| crystal | symmetry | method | result |
|---|---|---|---|
| ScHf4CuSi4 | P4/mnc | ML-r²SCAN | states at Fermi level 0.522 per eV per atom |
| Sr5V3O12Br | P63/m | ML-r²SCAN | predicted least direct gap with spin-orbit coupling 4.08 eV |